Note: every value here is a machine-learned estimate of the named method's result; none was calculated or measured. Some random noise has been added.

ML-hybrid DFT (HSE06) puts the binding energy of the complex (positive if bound) for neutral pair from neutral constituents for a carbon–sulfur defect pair (Cᵢ–Sᵢ) in 2H-tungsten diselenide at 0.2 eV.
We consider P on the S sublattice paired with the Au adatom at nearest-neighbour distance in single-layer WS<sub>2</sub>, for which the ML-hybrid DFT (HSE06) binding energy (drop in energy from two distant neutral defects to one neutral pair) is 2.06 eV.
The E_bind (neutral pair from neutral constituents, isolated defects minus complex) for a vacancy of Al next to interstitial Ag in rhombohedral LaAlO3 (R-3c), according to ML-hybrid DFT (HSE06), is 7.7 eV.
The value we adopt for the ML-hybrid DFT (HSE06) binding energy E$_{b}$ (positive means attraction) for neutral pair from neutral constituents of Se on O's site next to interstitial Mo in ZrSiO4 (I41/amd) is about 0.60 eV.
In ML-hybrid DFT (HSE06), the binding energy (positive = bound) for neutral pair from neutral constituents associated with the Cr-Pt pair (Cr_i–Pt_i) in wurtzite aluminum nitride (P6_3mc, No. 186) is about 2.6 eV.
Entry for interstitial S next to interstitial Ti in h-BN (P63/mmc): ML-hybrid DFT (HSE06) binding energy E<sub>b</sub> (positive if bound) for neutral pair from neutral constituents = 4.20 eV.
With ML-hybrid DFT (HSE06), the complex binding energy for neutral defects (energy released on pairing) for a vacancy of B next to interstitial Cu in h-BN (P63/mmc) is about 7.2 eV.
The ML-hybrid DFT (HSE06) data give the pair dissociation energy (energy needed to split the neutral pair into isolated neutral defects) for the nearest-neighbour configuration of the Mn-on-W substitution and substitutional Co on the W site in single-layer WS<sub>2</sub> as about 1.2 eV.
Going by ML-hybrid DFT (HSE06), the E_bind (neutral defects, positive = bound) for a Pt substitutional on Zn complexed with an interstitial Cu atom (Pt(Zn)–Cu(i)) in B4 zinc(II) oxide should be 2.80 eV.
The ML-hybrid DFT (HSE06) result for the binding energy (neutral pair from neutral constituents, positive if bound) of C on O's site next to Te on O's site in β-Ga2O3 (C2/m) is about 1.0 eV.
Within ML-hybrid DFT (HSE06), the complex binding energy (positive if bound) for neutral pair from neutral constituents for Cr on Ga's site next to interstitial Na in wurtzite GaN (P63mc) comes to 0.7 eV.
Within the ML-hybrid DFT (HSE06) approximation, the binding energy Eb for neutral pair from neutral constituents (isolated defects minus complex) for Br on As's site next to Ta on Al's site in zinc-blende AlAs (F-43m) takes the value 0.1 eV.
The ML-hybrid DFT (HSE06) value of the association energy (neutral defects, positive = bound) for the Sr$_\text{In}$–Cl$_\text{i}$ complex in CuAu-type In$_{0.5}$Ga$_{0.5}$As (chemically ordered alloy) is 1.15 eV.
Estimated binding energy (positive if they attract) (between neutral defects) for a zirconium dopant on an indium site neighboring a nitrogen dopant on a phosphorus site in indium phosphide (ML-hybrid DFT (HSE06)): 1.36 eV.
Our ML-hybrid DFT (HSE06) estimate of the complex binding energy (neutral defects, energy released on pairing) for a defect pair of fluorine at the oxygen position and chromium at the titanium position in rutile (TiO2) is about 3.1 eV.
